Estimates, from a fitted model

# ML-estimated band gap E_g [eV]; ML-estimated thermal conductivity [W/(m K)]; ML-estimated Young's modulus [GPa]; ML-estimated Debye temperature [kelvin]; ML-estimated shear modulus [gigapascals]
Ag$_{4.9}$K$_{0.1}$IO$_6$ 1.47, 1.06, 50.0, 216, 18.8
Ca$_3$Mn$_{0.23}$Ru$_{1.77}$O$_7$ 0.68, 3.34, 137, 435, 52
RbCa$_{0.75}$Sr$_{0.25}$I$_3$ 4.79, 0.56, 17.9, 124, 7.1
Al$_{0.93}$Mn$_{0.07}$N 5.02, 26.7, 294, 862, 118
Pb$_{0.83}$Cd$_{0.17}$I$_2$ (P6$_3$mc, #186) 2.48, 0.347, 18.9, 103, 7.2
Cd0.05Hg0.95S 1.38, 0.76, 37.7, 149, 14.3
Sn$_{0.94}$Ti$_{0.0184}$Ge$_{0.0016}$Bi$_{0.05}$Te 0.23, 1.84, 55, 188, 20.1
In$_3$KP$_2$S$_{10}$ 2.90, 1.03, 35.1, 223, 13.7